Surrogate-model predictions

| Crystal | Functional | Remark | Result |
|---|---|---|---|
| ScB2(10-11) [P6/mmm] deposited on AlP(110) [F-43m] | ML-predicted r2SCAN+rVV10 | this method failed a lab check: work of separation | work of separation per unit area 1.77 J/m^2 |
| I-42d CuGaTe2(110) on Cmc21 BaMgF4(010) | ML-predicted r2SCAN+rVV10 | - | work of separation per unit area 0.38 J/m^2 |
| V6Si5(110) [Ibam] deposited on MoO2(10-1) [P2_1/c] | ML-predicted r2SCAN+rVV10 | - | work of separation per unit area 2.5 J/m^2 |
| R-3m TlSbTe2(0001) on P42/mnm MnO2(101) | ML-predicted r2SCAN+rVV10 | - | work of separation per unit area 0.61 J/m^2 |
| Sc2C(0001) [P-3m1] deposited on RbLaSe2(0001) [R-3m] | ML-predicted r2SCAN+rVV10 | this method failed a lab check: work of separation | work of separation per unit area 0.3 J/m^2 |
| CdCl2(0001) [R-3m] deposited on ZnF2(110) [P4_2/mnm] | ML-predicted r2SCAN+rVV10 | - | work of separation per unit area 0.21 J/m^2 |
| Pt2Ge(10-10) [P-62m] deposited on InP(110) [F-43m] | ML-predicted r2SCAN+rVV10 | this method failed a lab check: work of separation | work of separation per unit area 1.86 J/m^2 |
| Pd3S(111) [Cmcm] deposited on Ti3Al(10-10) [P6_3/mmc] | ML-predicted r2SCAN+rVV10 | - | work of separation per unit area 4.15 J/m^2 |
| Ni(110) [Fm-3m] deposited on GaF3(10-14) [R-3c] | ML-predicted r2SCAN+rVV10 | this method failed a lab check: work of separation | work of separation per unit area 1.15 J/m^2 |
| ThIr5(0001) [P6/mmm] deposited on HfGe2(010) [Cmcm] | ML-predicted r2SCAN+rVV10 | - | work of separation per unit area 4.88 J/m^2 |
| Cr(110) on top of W5Si3-type W5Si3(101) | ML-predicted r2SCAN+rVV10 | this method has passed no lab check, and failed one on pairs that react | interface separation energy 3.96 J/m^2 |
| Fm-3m Ir(110) on R-3m NaInS2(10-11) | ML-predicted r2SCAN+rVV10 | this method failed a lab check: work of separation | work of separation per unit area 1.78 J/m^2 |